Surrogate-model predictions for real and hypothetical materials:

Compound, Functional, Remark, Result
"amorphous Si–Sr–Al–O–N (26.7 at.% Si, 8.1 at.% Sr, 5.7 at.% Al, 38.7 at.% O and 20.8 at.% N)", ML-hybrid DFT (HSE06), a learned potential made the glass, predicted E_g including tail states 4.35 eV
amorphous SiAs (atomic ratio Si:As = 86:14), ML-r2SCAN+D3, a learned potential made the glass, predicted gap without tail states 1.74 eV
"amorphous Si–La–Al–O (22.4 at.% Si, 8.9 at.% La, 4.3 at.% Al and 64.5 at.% O)", ML-hybrid DFT (HSE06), a learned potential made the glass, predicted E_g including tail states 5.76 eV
"amorphous Al–Si–Ta–O–N (15.9 at.% Al, 15.1 at.% Si, 6.8 at.% Ta, 44.1 at.% O and 18 at.% N)", ML-hybrid DFT (HSE06), a learned potential made the glass, predicted E_g including tail states 3.77 eV
"amorphous Si–Ta–O–N (33.6 at.% Si, 1.8 at.% Ta, 50.4 at.% O and 14.2 at.% N)", ML-hybrid DFT (HSE06), a learned potential made the glass, predicted E_g including tail states 3.97 eV
"amorphous Si–Sr–Sc–O–N (24 at.% Si, 7.5 at.% Sr, 6 at.% Sc, 58.8 at.% O and 3.8 at.% N)", ML-DFT (r2SCAN), a learned potential made the glass, predicted E_g including tail states 3.92 eV
"amorphous La–Ti–Mg–O (22.5 at.% La, 11.2 at.% Ti, 5 at.% Mg and 61.2 at.% O)", ML-DFT (r2SCAN), a learned potential made the glass, predicted E_g including tail states 3.63 eV
"amorphous Al–Ge–Sc–O–N (18 at.% Al, 13.8 at.% Ge, 10.1 at.% Sc, 34.9 at.% O and 23.2 at.% N)", ML-DFT (r2SCAN), a learned potential made the glass, predicted E_g including tail states 2.93 eV
"amorphous Y–Si–Ti–O–N (25.4 at.% Y, 11.9 at.% Si, 3.7 at.% Ti, 38.3 at.% O and 20.6 at.% N)", ML-hybrid DFT (HSE06), a learned potential made the glass, predicted E_g including tail states 3.62 eV
"amorphous Si–Sr–O (24.2 at.% Si, 13.6 at.% Sr and 62.1 at.% O)", ML-DFT (r2SCAN), a learned potential made the glass, predicted E_g including tail states 4.30 eV
amorphous GaSiTeS (atomic ratio Ga:Si:Te:S = 16:8:14:62), ML-r2SCAN+D3, a learned potential made the glass, predicted gap without tail states 1.38 eV
amorphous GeSbSeS (atomic ratio Ge:Sb:Se:S = 5:11:54:30), ML-hybrid DFT (HSE06), a learned potential made the glass, predicted gap without tail states 2.08 eV
Si7Sb7S86 glass, ML-hybrid DFT (HSE06), a learned potential made the glass, predicted gap without tail states 2.84 eV
amorphous Al64S36 oxynitride with 37% N, ML-hybrid DFT (HSE06), a learned potential made the glass, predicted E_g including tail states 4.10 eV
amorphous La73Mg14Y13 oxide, ML-hybrid DFT (HSE06), a learned potential made the glass, predicted E_g including tail states 4.65 eV
amorphous Ga₃Ge, ML-r2SCAN+D3, a learned potential made the glass, predicted gap without tail states 1.63 eV